Rough figures, taken from calculations and perturbed at random

Calculations on Si on interstitial sites with charge +4 in TiO2 (rutile) with approximate r2SCAN yield a migration barrier (along [0 0 1]) of 0.11 eV.

With approximate HSE06, we obtain for a complex of the O vacancy and a vacant O site in rhombohedral LaAlO3 in R-3c a binding energy at E_F = mid-gap of -0.03 eV.

Calculations on the Hf_Si-S_O complex in α-quartz SiO2 with approximate HSE06 (remark: Hf_Si–S_O(+3) may not be converged; S_O(+2) may not be converged; the host may rearrange around S_O(+2)) yield a binding energy (positive if they attract) (Fermi level at the valence band's top) of 2.16 eV.

With approximate HSE06, we obtain for a nearest-neighbor pair of an Y_Al substitution and a Li atom occupying an Al site in wurtzite AlN (remark: the host may rearrange around Li_Al–Y_Al(+1)) a +1/-1 level, VBM-referenced of 0.84 eV.

With approximate HSE06, we obtain for O at a P site next to a V_Ga vacancy in cubic GaP (remark: v_Ga can rearrange into a lower defect) a binding energy (positive if they attract) (O_P(+1) + v_Ga(-2) → O_P–v_Ga(-1)) of 2.18 eV.

With approximate HSE06, we obtain for B on Ge's site next to Ga on Si's site in SiGe, ordered as zinc blende (the real alloy is random) a binding energy of the neutral pair of -0.6 eV.

Calculations on a vacancy left by a missing O atom adjacent to the Ge-on-Al substitution in α-Al2O3 with approximate HSE06 (remark: Ge_Al–v_O can rearrange into a lower defect) yield a -1/-2 thermodynamic level (from VBM) of 6.73 eV.

With approximate HSE06, we obtain for the +3 state of mobile interstitial P in GeO2 in P42/mnm (rutile) a migration energy (in all three dimensions) of 2.84 eV.

With approximate HSE06, we obtain for the first-neighbour pair formed by the B_C substitutional defect and the F_i defect in 4H-SiC (remark: B_C–F_i(+4) may not be converged) an equilibrium binding energy at the valence band's top of 2.73 eV.

With approximate HSE06, we obtain for a nearest-neighbor pair of C substituting for N and C replacing a Ga atom in wurtzite GaN (remark: the host may rearrange around C_Ga–C_N(+3)) a ε(+3/+1) − E_V of 0.76 eV.

With approximate HSE06, we obtain for Zr on Hf's site next to interstitial Li in monoclinic HfO2 in P21/c (remark: some electrons of Zr_Hf–Li_i(-1) may be the host's own; some electrons of Li_i(-1) may be the host's own) a fixed-charge binding energy for Zr_Hf(0) + Li_i(-1) → Zr_Hf–Li_i(-1) of 0.03 eV.

Calculations on a complex of interstitial F and a F_i interstitial in cubic In2O3 with approximate HSE06 (remark: F_i–F_i(0) can rearrange into a lower defect; F_i–F_i can rearrange into a lower defect; F_i can rearrange into a lower defect) yield an energy released by the reaction F_i(0) + F_i(0) → F_i–F_i(0) of 0.18 eV.

Calculations on the Si_Al-V_As complex in zinc-blende AlAs in F-43m with approximate HSE06 (remark: Si_Al–v_As can rearrange into a lower defect) yield a binding energy (Fermi level at the conduction band's bottom) of 1.03 eV.

With approximate HSE06, we obtain for an interstitial Si atom next to Se on the Si sublattice in diamond cubic Si in Fd-3m (remark: Se_Si–Si_i(0) has rearranged away from the named sites) a E_B (neutral) of 3.19 eV.

Calculations on the Pd interstitial [0] in Ga2O3 (β-phase) with approximate r2SCAN yield a migration barrier (along [0 1 0]) of 0.43 eV.

Calculations on Mg substituting for Zr adjacent to one Ge atom in place of a host Zr atom in monoclinic ZrO2 in P21/c with approximate HSE06 (remark: the host may rearrange around Ge_Zr–Mg_Zr(0)) yield an energy lowering upon pairing, Ge_Zr(0) + Mg_Zr(0) → Ge_Zr–Mg_Zr(0) of 0.35 eV.

Calculations on substitutional Al on the Si sublattice paired with P in place of one Si atom in Si2N2O in Cmc21 with approximate HSE06 yield a pair binding energy at total charge -2 of -0.16 eV.

With approximate HSE06, we obtain for a vacant N site adjacent to the Mg-on-B substitution in bulk hexagonal BN a pair binding energy (Mg_B(-1) + v_N(+1) → Mg_B–v_N(0)) of 4.78 eV.

Calculations on a nearest-neighbor pair of an extra, interstitial H atom and a Sb vacancy in zinc-blende GaSb with approximate HSE06 (remark: v_Sb–H_i can rearrange into a lower defect; v_Sb can rearrange into a lower defect) yield a binding energy (positive if they attract) (v_Sb(+1) + H_i(+1) → v_Sb–H_i(+2)) of 1.37 eV.

With approximate r2SCAN, we obtain for the Se_S-V_S pair carrying total charge 0 in WS2 in P63/mmc (bulk 2H) (remark: At the highest saddle the closed shell isn't the lowest electronic state; If the spin changes on the way, to 2 unpaired electrons, the barrier in r2SCAN could be as low as 3.18 eV; If the spin changes on the way, to 2 unpaired electrons, the barrier in HSE06 could be as low as 3.23 eV) a migration enthalpy (within the (0 0 1) plane) of 3.35 eV.

With approximate HSE06, we obtain for diffusing Ta interstitials carrying total charge +3 in ZnO in P63mc (wurtzite) (remark: In r2SCAN a form with the displaced host atom further from the guest, or the host further rearranged, lies up to 0.6 eV below the lowest compact form; In r2SCAN, at the highest saddle, a mostly filled level lies 0.18 eV above the host's conduction edge, so with that method's gap the defect may not hold this charge there) a migration energy (within the (0 0 1) plane) of 1.7 eV.

With approximate HSE06, we obtain for interstitial P in charge state -1 in zinc-blende BAs a rate-limiting migration barrier (in all three dimensions) of 1.43 eV.

With approximate r2SCAN, we obtain for vacancy-assisted Sc on Zn sites (with V_Zn) [-1] in ZnS in F-43m (zinc-blende) a hopping barrier for long-range diffusion (in all three dimensions) of 1.44 eV.

With approximate HSE06, we obtain for a H atom at an interstitial site beside an extra, interstitial C atom in diamond a binding energy (positive if they attract) (C_i(0) + H_i(-1) → C_i–H_i(-1)) of 3.43 eV.